Estimates from a network trained on simulations for possibly hypothetical materials:

| formula | symmetry | case | theory | remark | result |
|---|---|---|---|---|---|
| Pb2P2O7 | P-1 | (1-12) surface | ML-DFT (r2SCAN) | - | surface energy σ 0.36 J/m2 |
| Th4C3Pd | R-3m | (01-18) surface | ML-RPBE | - | adsorption energy of atomic nitrogen at the GGA-RPBE level -1.83 eV |
| La4Ga2PN5 | C2/c | - | ML-r2SCAN+rVV10 | - | modulus of rigidity (G) 53 GPa |
| β-(AlₓGa₁₋ₓ)₂O₃ (x = 0.625)/β-(AlₓIn₁₋ₓ)₂O₃ (x = 0.75) heterostructure, pseudomorphic on β-Al₁.₅Ga₀.₅O₃(2̄01) | - | - | an ML model of a dielectric-dependent hybrid + spin-orbit coupling | this method failed a lab check | conduction-band edge of β-Al₁.₅In₀.₅O₃ above that of β-Al₁.₂₅Ga₀.₇₅O₃ -0.24 eV |
| trigonal Ca₃Pb₂Si₃O₁₁ | P3 | - | ML-G0W0 with spin-orbit coupling | - | predicted band gap Eg 5.59 eV |
| pyrite-type PdSb₂(100)/tetragonal AgYTe₂(100), fit 3 | - | - | ML-r2SCAN+rVV10 | this method failed a lab check | W_sep 0.60 J/m2 |
| rhombohedral lithium tantalum oxide (Li₇TaO₆) | R3 | barium on the oxygen site | ML-hybrid DFT (HSE06) | further charges may be stable | (+/0) level relative to the valence band maximum 4.72 eV |
| monoclinic KVO₂F₂ | P2₁ | - | ML-DFT (r2SCAN) | - | hole effective mass 4.4 m₀ |
| interface between HfH₂ and CdZnTe₂(001) | - | - | ML-r2SCAN with HSE06 band edges | this method failed a lab check | Ec − EF at the interface 0.48 eV |
| hexagonal TmMnCu₂Si₃O₁₀ | P6₃cm | - | ML-r2SCAN+U | - | ΔHf -2.62 eV/atom |
| monoclinic In₃AsTe₃(511) surface | Cm | - | ML-r2SCAN+rVV10 | - | surface energy σ 0.49 J/m2 |
| non-crystalline ZrHfSiB (atomic ratio Zr:Hf:Si:B = 59:18:15:8) | - | - | ML-DFT (r2SCAN) | a learned potential made the glass | density ρ 7.47 g cm⁻³ |
| tetragonal Ba-Al-Sn compound BaAl₂Sn₂ | P4/nmm | - | ML-hybrid DFT (HSE06) | - | predicted band gap Eg 0.00 eV |
| amorphous Ba71Cr29 oxynitride with 28% N | - | - | ML-DFT (r2SCAN) | a learned potential made the glass | zero-frequency dielectric constant 15.9 |
| monolayer BiOBr on PtTe2 | - | - | ML-r2SCAN+rVV10 with HSE06 band edges | this method failed a lab check | Ec − EF at the interface -0.28 eV |
| triclinic KBO₂ | P1 | - | ML-DFT (r2SCAN) | - | predicted band gap Eg 4.77 eV |